# Output of a DFT surrogate

[ML-r2SCAN+rVV10 with HSE06 band edges] NiB(110) [Cmcm] on ZnPtF6(01-12) [R-3] (remark: this method failed a lab check): n-type barrier height = 1.1 eV